The following values are all machine-learning estimates of the named functional's results, rather than calculations or measurements. Some random noise has been added.

The minimum segregation energy (interface minus semiconductor interior, at the most favourable site) obtained with ML-estimated r2SCAN for an interstitial Ta atom at an interface site in the Cr3Si (A15)/Si(001) stack (remark: an idealized interface) is -3.4 eV.
Result for Sb on the Ge sublattice at the interface of Ge(001) with an overlayer of YSi (remark: an idealized interface), ML-estimated r2SCAN level, segregation energy (final minus initial energy as the dopant leaves the semiconductor interior for the best interface site): about -1.6 eV.
With the ML-estimated r2SCAN functional, the segregation energy per dopant atom for substitutional Ge at the interface of amorphous Mg0.8Al0.2O1.1 on Si(001) (remark: an idealized interface; a learned potential made the glass) works out to -0.2 eV.
This section concerns substitutional Bi on the Si site at the interface that Si(110) forms with CoSi2 (remark: an idealized interface), whose interfacial segregation energy in ML-estimated r2SCAN is -0.8 eV.
We report the ML-estimated r2SCAN interfacial segregation energy for HfGe on Si(001) with the B interstitial at the interface (remark: an idealized interface) as about -4.80 eV.
The ML-estimated r2SCAN interface segregation energy (lowest-energy interface site minus semiconductor bulk site) for C at an interstitial site in the interfacial region of Rh (fcc)/Ge(110) (remark: an idealized interface) is about -1.98 eV.
Next is an extra Hf atom between lattice sites in the interfacial region of amorphous Ta0.6Si0.4O2.3/Si(001) (remark: an idealized interface; a learned potential made the glass), where ML-estimated r2SCAN puts the bulk-to-interface transfer energy (dopant energy at the best interface site minus that in the semiconductor) at -1.7 eV.
With the ML-estimated r2SCAN functional, the segregation energy per dopant atom for the Sc_i defect at the interface of Si(110) with an overlayer of LaGa2 (remark: an idealized interface) works out to -1.95 eV.
Turning to an extra Ag atom between lattice sites at the buried interface of Rh2Si (Co2Si type)-covered Si(111) (remark: an idealized interface), the ML-estimated r2SCAN interfacial segregation energy (energy at the preferred interface site, taking the semiconductor interior as zero) amounts to -2.5 eV.
Here the segregation energy for the Zn interstitial at the interface that Si(001) forms with Y5Ge3 (Mn5Si3 type) (remark: an idealized interface) is given by ML-estimated r2SCAN as -1.5 eV.
Estimated segregation energy for an interstitial Sc atom sitting between the amorphous In0.8Nb0.2O1.7 film and the Si(001) surface (remark: an idealized interface; a learned potential made the glass) (ML-estimated r2SCAN): -4.4 eV.
